# Approximate values from a learned model for known or invented materials (not simulated directly)

Rh9PtRu2In12Be48 in Cm by ML-r²SCAN -> room-temperature resistivity 29.8 μΩ-cm
La3Ta8NiPt2 in Immm by ML-r²SCAN -> room-temperature resistivity 86 μΩ-cm
Sn2Sc in Immm by ML-PBEsol -> room-temperature resistivity 20.7 μΩ-cm
LaAg2In in P63/mmc by ML-r²SCAN -> room-temperature resistivity 44.3 μΩ-cm
PdSr in Pnma by ML-r²SCAN -> room-temperature resistivity 26.1 μΩ-cm
Si4Sb3 in P-3m1 by ML-r²SCAN -> room-temperature resistivity 39.9 μΩ-cm
ScCu5Al7 in Imm2 by ML-PBEsol -> room-temperature resistivity 11.3 μΩ-cm
Zr3HfC4 in Pm-3m by ML-r²SCAN -> room-temperature resistivity 17.2 μΩ-cm
Rh2Ru4Pd4Ag in P-6m2 by ML-r²SCAN -> room-temperature resistivity 20.7 μΩ-cm
Co2VGa in Fm-3m by ML-PBEsol -> room-temperature resistivity 43.2 μΩ-cm
InLi2 in Cmcm by ML-r²SCAN -> room-temperature resistivity 14.8 μΩ-cm
AlAg3 in Pmmn by ML-r²SCAN -> room-temperature resistivity 5.5 μΩ-cm